Machine-learning estimates, not calculations

{"compound": "monoclinic HfO2", "space_group": "P21/c", "system": "complex of an Y_Hf substitution and an extra, interstitial cobalt atom", "method": "ML-predicted HSE06", "binding energy of the pair in charge state -2 [eV]": 0.05}